Estimated by a model fitted to DFT

Compound, Case, Method, Migration barrier [eV]
Mo, "As_Mo–V_Mo complex, bcc", ML-predicted r2SCAN, 1.53